A fitted model's guesses for possibly hypothetical materials:

Task: estimate the ML-r²SCAN result for HfTiIr4Zn2 (I4/mmm).
Answer: minimum unscreened plasma energy over polarizations 1.8 eV

Task: estimate the ML-r²SCAN result for ordered Ba0.5Sr1.5Ag (C2/m).
Answer: minimum unscreened plasma energy over polarizations 2.1 eV

Q: What does ML-r²SCAN give for AlRhU (P-62m)?
A: The minimum unscreened plasma energy over polarizations is 1.4 eV.

Task: estimate the ML-r²SCAN result for Cu4Mg3 (I4/mmm).
Answer: minimum unscreened plasma energy over polarizations 7.6 eV

Q: What does ML-r²SCAN give for Ba2Ge (P4/mmm)?
A: The minimum unscreened plasma energy over polarizations is 1.0 eV.

Q: What does ML-r²SCAN give for Ag2Cu2Ge (C2/c)?
A: The minimum unscreened plasma energy over polarizations is 5.0 eV.

Q: What does ML-r²SCAN+rVV10 give for InIrBa2N (P4/mmm)?
A: The minimum unscreened plasma energy over polarizations is 3.7 eV.

Task: estimate the ML-r²SCAN result for Sr3Ca3Mg6Si4Sn2 (Pmm2).
Answer: minimum unscreened plasma energy over polarizations 0.7 eV

Task: estimate the ML-r²SCAN result for PdPt2Sc8 (C2).
Answer: minimum unscreened plasma energy over polarizations 1.2 eV

Task: estimate the ML-r²SCAN result for V8Nb (I4/mmm).
Answer: minimum unscreened plasma energy over polarizations 4.5 eV

Task: estimate the ML-r²SCAN result for PdVLa2 (P4/mmm).
Answer: minimum unscreened plasma energy over polarizations 2.4 eV

Q: What does ML-r²SCAN give for IrNiY2Si4 (Amm2)?
A: The minimum unscreened plasma energy over polarizations is 3.0 eV.

Task: estimate the ML-r²SCAN result for ZrScY2As4 (P2/m).
Answer: minimum unscreened plasma energy over polarizations 3.9 eV

Q: What does ML-r²SCAN give for Ta4C2SbS (P-6m2)?
A: The minimum unscreened plasma energy over polarizations is 3.9 eV.

Q: What does ML-r²SCAN give for Pt3Al5B (C2/c)?
A: The minimum unscreened plasma energy over polarizations is 4.8 eV.

Task: estimate the ML-r²SCAN result for AuGa14In3Mn4 (P-6m2).
Answer: minimum unscreened plasma energy over polarizations 3.5 eV

Task: estimate the ML-r²SCAN result for Ga2ZrPt2 (P-3m1).
Answer: minimum unscreened plasma energy over polarizations 3.8 eV

Task: estimate the ML-r²SCAN result for Rh7Cu2Zn2La3Sr4 (P1).
Answer: minimum unscreened plasma energy over polarizations 1.9 eV

Task: estimate the ML-r²SCAN+rVV10 result for InPdLa4Se2 (P2/m).
Answer: minimum unscreened plasma energy over polarizations 2.1 eV

Task: estimate the ML-r²SCAN result for YIrGe (Pnma).
Answer: minimum unscreened plasma energy over polarizations 2.3 eV

Q: What does ML-r²SCAN give for CaLaSc9Si10 (I4/mmm)?
A: The minimum unscreened plasma energy over polarizations is 1.4 eV.

Task: estimate the ML-r²SCAN result for ordered Ta1.5Nb0.5W (P4/mmm).
Answer: minimum unscreened plasma energy over polarizations 5.9 eV

Task: estimate the ML-r²SCAN+rVV10 result for SbN2Te2 (C2/m).
Answer: minimum unscreened plasma energy over polarizations 0.7 eV

Q: What does ML-r²SCAN give for RuTi2Sc (P4/mmm)?
A: The minimum unscreened plasma energy over polarizations is 2.8 eV.

Q: What does ML-r²SCAN give for La3Ag (P4/mmm)?
A: The minimum unscreened plasma energy over polarizations is 3.5 eV.

Q: What does ML-r²SCAN+rVV10 give for NbHg3F6 (P-31m)?
A: The minimum unscreened plasma energy over polarizations is 0.4 eV.

Task: estimate the ML-r²SCAN result for Al3Pt2MnTi3 (P-62m).
Answer: minimum unscreened plasma energy over polarizations 2.0 eV

Task: estimate the ML-r²SCAN result for PdPt2Ta (P6/mmm).
Answer: minimum unscreened plasma energy over polarizations 3.2 eV

Q: What does ML-r²SCAN give for Ni6Ce3Si2 (Im-3m)?
A: The minimum unscreened plasma energy over polarizations is 1.3 eV.

Task: estimate the ML-r²SCAN result for Sc4SbPo3 (Cmmm).
Answer: minimum unscreened plasma energy over polarizations 3.5 eV

Q: What does ML-r²SCAN+rVV10 give for InBaAs (P4/nmm)?
A: The minimum unscreened plasma energy over polarizations is 1.7 eV.

Q: What does ML-r²SCAN give for Al3Lu2Ni (P4/mmm)?
A: The minimum unscreened plasma energy over polarizations is 3.5 eV.